These calculated values have been blurred a little, so none is exact

approximate hybrid DFT (HSE06) gives a Ga substitutional on Al neighboring a Ti substitutional on Al in wurtzite aluminum nitride a binding energy (positive if bound) for EF at midgap of 0.2 eV. approximate hybrid DFT (HSE06) gives a F substitutional on O neighboring a Hf substitutional on Al in θ-alumina (C2/m, no. 12) a (1−/2−) CTL above the VBM of 6.68 eV.